Machine-learning estimates, not calculations

{"formula": "monoclinic HfO2", "case": "one C atom in an interstitial position in the first coordination shell of W occupying one Hf site", "xc": "ML-HSE06", "remark": "shallow levels aren't counted", "transition level above valence band (+4/+2) [eV]": 2.43}
{"formula": "diamond (C)", "case": "complex of interstitial C and a substitutional vanadium impurity", "xc": "ML-estimated HSE06", "remark": "shallow levels aren't counted", "charge-state transition level (-1/-2) referenced to the VBM [eV]": 4.99}
{"formula": "monoclinic ZrO2", "case": "single Cr interstitial and Si on the Zr sublattice side by side", "xc": "ML-HSE06", "remark": "shallow levels aren't counted", "thermodynamic charge transition level (+4/+3) from the valence band [eV]": 0.28}
{"formula": "wurtzite GaN", "case": "substitutional S on the N sublattice paired with a Ta_Ga substitution", "xc": "ML-HSE06", "remark": "shallow levels aren't counted", "E(+3/+2) − E_VBM [eV]": 1.77}
{"formula": "α-Al2O3", "sg": "R-3c", "case": "Fe in place of one Al atom beside a Br_O substitution", "xc": "surrogate HSE06", "remark": "shallow levels aren't counted", "thermodynamic -2/-3 level above the valence band [eV]": 7.99}
{"formula": "cubic BN", "case": "Co_i interstitial next to a Na_i interstitial", "xc": "surrogate HSE06", "remark": "shallow levels aren't counted", "ε(+1/0) above the valence band maximum [eV]": 4.15}
{"formula": "Si-I", "case": "single Te atom replacing Si immediately neighbouring a single Cu interstitial", "xc": "estimated HSE06", "remark": "shallow levels aren't counted", "thermodynamic +3/+2 level above the valence band [eV]": 0.15}
{"formula": "Hf0.5Zr0.5O2 in hafnia's polar orthorhombic form, with Hf and Zr in alternate (001) planes", "case": "Sc atom occupying a Zr site beside a La_Zr substitution", "xc": "ML-predicted HSE06", "remark": "shallow levels aren't counted", "ε(+2/+1) referenced to the valence band edge [eV]": 0.44}
{"formula": "wurtzite AlN", "case": "substitutional Ge on the Al sublattice next to a Li interstitial", "xc": "ML-HSE06", "remark": "shallow levels aren't counted", "position of the 0/-1 level above the VBM [eV]": 5.43}
{"formula": "rutile SnO2", "case": "substitutional In on the Sn sublattice next to Si in place of one O atom", "xc": "ML-HSE06", "remark": "shallow levels aren't counted", "energy of the +3/+1 transition above the valence band top [eV]": 2.04}